Machine-learning estimates, not calculations

Task: estimate the surrogate r2SCAN+rVV10 result for the TaSe3(001) [P21/m]/Ni3Ge(110) [Pm-3m] interface.
Answer: work of interfacial separation 2.5 J/m2

Task: estimate the surrogate r2SCAN+rVV10 result for the ZnTe(110) [F-43m]/CsPbBr3(110) [Pm-3m] interface.
Answer: work of interfacial separation 0.31 J/m2

Task: estimate the surrogate r2SCAN+rVV10 result for the TaB2(10-11) [P6/mmm]/SrAg5(10-10) [P6/mmm] interface.
Answer: work of interfacial separation 1.86 J/m2

Q: What does surrogate r2SCAN+rVV10 give for I41/amd Sn(100) on R-3m BaSiF6(11-20) (remark: this method failed a lab check: work of separation)?
A: The work of interfacial separation is 0.27 J/m2.